Estimates for ideal, clean interfaces

At the estimated r²SCAN+rVV10 level, the interface between Al(001) and MoB(110) (remark: this method has passed no lab check, and failed one on pairs that react) shows a separation work of 3.05 J/m².
According to estimated r²SCAN+rVV10, Fd-3m ScNi2(111) on Cmcm Hf3AlN(001) has an ideal work of separation (W_sep) of 3.95 J/m².
According to estimated r²SCAN+rVV10, tetragonal CdZnTe2(100) [zincblende (110)] on a NaCl-type KI(110) substrate has an ideal work of separation (W_sep) of 0.21 J/m².
According to estimated r²SCAN+rVV10, Rh(111) on CaO(001) (rock salt structure) (remark: this method failed a lab check: a work of adhesion's change between two substrates) has a separation work of 1.17 J/m².
According to estimated r²SCAN+rVV10, C2/m NbAs2(10-1) on P6/mmm NbB2(0001) has an ideal work of separation (W_sep) of 3.4 J/m².
At the estimated r²SCAN+rVV10 level, B2 HoHg(110) on a cubic KHgF3(110) substrate (remark: this method failed a lab check: work of separation) shows an ideal work of separation (W_sep) of 3.91 J/m².
According to estimated r²SCAN+rVV10, cubic ScAs(100) on a cubic CoAl(110) substrate has an ideal work of separation (W_sep) of 2.15 J/m².
According to estimated r²SCAN+rVV10, tetragonal NbAs(103) on a tetragonal Mo3B2(110) substrate has an ideal work of separation (W_sep) of 3.58 J/m².